Calculated results with some random noise added

crystal; system; method; fixed-charge binding energy (q = 0) [eV]
2H-WS2; substitutional N on the S site paired with the N_S substitutional defect at nearest-neighbour distance; approximate HSE06; 0.25